Estimates from a network trained on simulations for real and hypothetical materials (not simulated directly)

We ran ML-r2SCAN+rVV10 with HSE06 band edges on the Fm-3m CaTe(100)/P4_2/nmc ZrO2(100) heterointerface and found that its valence offset (film less substrate) is 3.5 eV.
We ran ML-r2SCAN+rVV10 on ZnInGaTe2S2 [C2] (remark: without LO-TO splitting) and found that its highest zone-center phonon is 322 cm⁻¹.
When I4 Pb1 Sn1 [P2/c] is calculated with ML-r2SCAN+U+rVV10, the shear modulus is 7 GPa.
When the Fm-3m Cu(100)/I-42d AgAlSe2(110) interface is calculated with ML-r2SCAN+rVV10 with HSE06 band edges (remark: this method failed a lab check), the electron barrier is 0.7 eV.
When silver antimony selenide [P31m] is calculated with ML-DFT-HSE06, the estimated band gap is 0.9 eV.
When a native arsenic interstitial in As1 Hg1 P1 [Cm] is calculated with ML-DFT-HSE06 (remark: further charges may be stable), the transition level above valence band (+1/0) is 0.4 eV.
When a (112)-oriented Bi1 In2 surface [Immm] is calculated with ML-r2SCAN+rVV10, the work function is 4.0 eV.
We ran ML-DFT-r2SCAN on an isolated Lu solute atom in manganese metal [P4_132] and found that its heat of solution from its element is 0.6 eV.
When the (100) surface of KSrGe4Pd4 [I4/m] is calculated with ML-DFT-r2SCAN, the work function is 3.4 eV.
When the (01-11) surface of Hf3Pb2C2 [P-3m1] is calculated with ML-RPBE, the adsorption energy of N by RPBE is -0.5 eV.
When Ge(111) covered by Be4B is calculated with ML-r2SCAN with HSE06 band edges (remark: this method failed a lab check), the electron barrier is 0.5 eV.
We ran ML-DFT-r2SCAN on a (0001)-oriented Mo7 O24 Sr8 surface [P-3m1] and found that its work function is 3.0 eV.
When CaSnN2 [P4/nmm] is calculated with ML-HSE06, on the structure from r2SCAN+rVV10, the electronic permittivity in HSE06 is 6.1.
We ran ML-DFT-r2SCAN on amorphous Si0.45Ga0.31Y0.14Al0.1O1.53N0.13 (remark: a learned potential made the glass) and found that its static dielectric constant is 8.
When the Fm-3m GeTe(100)/Fm-3m ZrO2(111) interface is calculated with ML-r2SCAN+rVV10 (remark: this method failed a lab check), the work of separation is 0.4 J/m².
When Bi2 Cr1 Cu1 O6 [P2_1/c] is calculated with ML-r2SCAN+U, the estimated band gap is 0.3 eV.
We ran ML-DFT-r2SCAN on a (11-20)-oriented Mg1 N1 Zr2 surface [R3m] and found that its surface energy is 1.6 J/m².
When P2/c InNbO4(010) on I4/mcm Hf2Ge(211), fit 4 is calculated with ML-r2SCAN+rVV10 (remark: this method failed a lab check), the work of separation is 2.7 J/m².
When AlGaN2(0001) covered by Nb3Os is calculated with ML-r2SCAN with HSE06 band edges (remark: this method failed a lab check), the electron barrier is 1.2 eV.
When As1 Ca1 Cl6 Tl1 [P312] is calculated with ML-DFT-HSE06, the electronic permittivity is 3.5.
When Nb1 O48 Sc7 W12 [P222] is calculated with ML-r2SCAN+U and HSE06, the static dielectric constant is 8.
We ran ML-DFT-r2SCAN on amorphous In6As16Se57S21 (at.%) (remark: a learned potential made the glass) and found that its static dielectric constant is 10.
We ran ML-r2SCAN+rVV10 on a (210)-oriented K3 Nb1 Te4 surface [Pnma] and found that its surface energy is 0.3 J/m².
When Al0.375Ga0.625Sb/InAs0.6875P0.0625Sb0.25 on AlSb(110) is calculated with ML-HSE06 with spin–orbit coupling (remark: this method failed a lab check), the hole barrier from the first layer into the second is 0.2 eV.
We ran ML-PBEsol with spin–orbit coupling on YPt2In [P63/mmc] and found that its phonon-limited resistivity at 300 K is 26 μΩ cm.
When ZnO(0001) covered by Pt3Pb is calculated with ML-DFT-r2SCAN, the interface energy is 0.8 J/m².
When ordered CsTa0.5Nb0.5I5 [P2_1/c] is calculated with ML-DFT-HSE06, the estimated band gap is 1.2 eV.
When a (100)-oriented Ca1 Ir1 Si3 surface [I4mm] is calculated with ML-DFT-r2SCAN, the work function is 4.1 eV.
We ran ML-DFT-r2SCAN on N6 Sc2 Ti3 [I4/m] and found that its bulk modulus is 209 GPa.
When Cs4In2PbSn [Pmmn] (temperature: 300) is calculated with ML-DFT-r2SCAN, the mean lattice thermal conductivity with one isotope of each element at 300 K by the Boltzmann equation in r2SCAN is 0.27 W/(m K).
When In2BiMo4N7 [C2/m] is calculated with ML-r2SCAN+rVV10, the bulk modulus is 137 GPa.
When As1 Se2 Te1 [P-1] is calculated with ML-DFT-r2SCAN, the hole mass is 1.1 m_e.